{"formula": "LiTiO2", "sg": "R-3m", "case": "(0001) surface", "xc": "ML-r2SCAN meta-GGA", "E_ads(H) from r2SCAN [eV]": 0.11}
{"formula": "tetragonal Al2Sn(BO3)2F2", "sg": "I41/amd", "case": "nitrogen dopant on an oxygen site, in the growth that favours it most", "xc": "ML-r2SCAN with HSE06 band edges", "remark": "further charges may be stable", "defect formation enthalpy with the Fermi energy at midgap [eV]": 1.94}
{"formula": "GaNbWS5", "sg": "P-1", "xc": "ML-HSE06 hybrid DFT", "estimated Eg [eV]": 0.26}
{"formula": "hexagonal K14Cd9Tl21", "sg": "P-62m", "xc": "ML-r2SCAN meta-GGA", "estimated Eg [eV]": 0.00}
{"formula": "monoclinic PdPt2P6", "sg": "P21/c", "case": "oxygen dopant on a phosphorus site", "xc": "ML-HSE06 hybrid DFT", "remark": "further charges may be stable", "(0/-) thermodynamic transition level above the valence band edge [eV]": 0.69}
{"formula": "triclinic VAu6(1 1 1) surface", "sg": "P1", "xc": "ML-r2SCAN meta-GGA", "work function Φ [eV]": 4.85}
{"formula": "melt-quenched amorphous Si–Y–Sr–Ba–O–N (21.2 at.% Si, 8 at.% Y, 6 at.% Sr, 4.8 at.% Ba, 49.1 at.% O and 10.8 at.% N)", "xc": "ML-r2SCAN meta-GGA", "remark": "a learned potential made the glass", "ε(0)": 10.8}
{"formula": "melt-quenched amorphous Hf–B–La–O–N (29.9 at.% Hf, 8.1 at.% B, 2.4 at.% La, 28 at.% O and 31.6 at.% N)", "xc": "ML-r2SCAN+rVV10", "remark": "a learned potential made the glass", "mass per unit volume [g/cm3]": 8.72}
{"formula": "Sc3Nb on amorphous hafnium oxide, interfacial oxygen 7 nm⁻²", "xc": "ML-r2SCAN meta-GGA", "remark": "a learned potential made the glass; this method failed a lab check", "effective work function of the metal on the dielectric [eV]": 3.33}
{"formula": "orthorhombic Ca3SiS5", "sg": "Pnma", "case": "calcium vacancy hopping, ion charge: 2, path: the easiest", "xc": "ML-HSE06 on a learned potential's paths", "Em [eV]": 0.80}
{"formula": "zinc(10-10)/1L-α-In2Se3 (tetrahedral indium down)", "xc": "ML-r2SCAN+rVV10 with HSE06 band edges", "remark": "this method failed a lab check", "n-SBH [eV]": 0.24}
{"formula": "zinc metasilicate (110) grown on lanthanum tantalate (001)", "xc": "ML-r2SCAN+rVV10 with HSE06 band edges", "barrier height for holes going from ZnSiO3 to LaTaO4 [eV]": -0.64}
{"formula": "rhombohedral HfSb2O6", "sg": "R3", "xc": "ML-r2SCAN+rVV10", "average electron effective mass [m_0]": 1.03}
{"formula": "hexagonal BaGeSi3O9", "sg": "P-6c2", "case": "aluminum dopant on a silicon site", "xc": "ML-HSE06 hybrid DFT", "remark": "further charges may be stable", "(0/-) thermodynamic transition level above the valence band edge [eV]": 1.01}
{"formula": "tetragonal Na2GaAlO4", "sg": "I-4", "xc": "ML-r2SCANh", "remark": "without LO-TO splitting", "highest phonon wavenumber at q = 0 (without LO–TO splitting) [1/cm]": 810}
{"formula": "orthorhombic CdCa4Te4S(1 7 2) surface", "sg": "Imm2", "case": "from the bulk band edges", "xc": "ML-r2SCAN meta-GGA", "VBM depth below vacuum [eV]": 5.05}
{"formula": "cubic La2FeScO6", "sg": "Fm-3m", "xc": "ML-r2SCAN+U and HSE06", "optical dielectric constant": 4.76}
{"formula": "cubic GdInF6", "sg": "Fm-3m", "xc": "ML-DD-RSH-CAM", "estimated Eg [eV]": 11.26}
{"formula": "trigonal MgScZrN3", "sg": "P3112", "xc": "ML-r2SCAN meta-GGA", "hole mass [m_0]": 0.68}
{"formula": "VGe2 on GaP(001)", "xc": "ML-r2SCAN meta-GGA", "interfacial energy σ [J m-2]": 1.08}
{"formula": "monoclinic Ge2SrIrO6", "sg": "C2/m", "xc": "ML-r2SCAN meta-GGA", "estimated Eg [eV]": 0.59}
{"formula": "Fe3Ni2Ir2", "sg": "P4/mmm", "xc": "ML-r2SCAN meta-GGA", "bulk modulus [GPa]": 222}
{"formula": "orthorhombic TaNb3W4", "sg": "Pmmm", "xc": "ML-r2SCAN meta-GGA", "shear modulus of elasticity [GPa]": 75}
{"formula": "CaMn4Te4O18", "sg": "P21", "xc": "ML-r2SCAN+U", "heat of formation [eV atom⁻¹]": -1.66}
{"formula": "monoclinic NaSbGe2S6", "sg": "P21/c", "xc": "ML-HSE06 hybrid DFT", "estimated Eg [eV]": 2.72}
{"formula": "orthorhombic AlTa3Te6", "sg": "Pnma", "xc": "ML-r2SCAN+rVV10", "estimated Eg [eV]": 0.00}
{"formula": "tetragonal SrSe3", "sg": "P-421m", "xc": "ML-r2SCAN and r2SCAN+rVV10", "optical dielectric constant": 7.76}
{"formula": "P63/mmc Nb4AlC3(0001) on P63mc CdS(10-10)", "xc": "ML-r2SCAN+rVV10", "remark": "this method failed a lab check", "work of separation [J m-2]": 2.34}
{"formula": "Fm-3m ScSe(100) on C2/c BiVO4(11-1)", "xc": "ML-r2SCAN+rVV10 with HSE06 band edges", "remark": "this method failed a lab check", "n-SBH [eV]": 0.17}
{"formula": "orthorhombic PdPoSb3", "sg": "Cmmm", "xc": "ML-HSE06 hybrid DFT", "estimated Eg [eV]": 0.00}
{"formula": "monoclinic Cs3Sc2IrO6", "sg": "C2/c", "xc": "ML-G0W0 with spin-orbit coupling", "estimated Eg [eV]": 3.70}
{"formula": "monoclinic Sn8AgAu2(2 0 -1) surface", "sg": "C2/m", "xc": "ML-r2SCAN meta-GGA", "work function Φ [eV]": 4.25}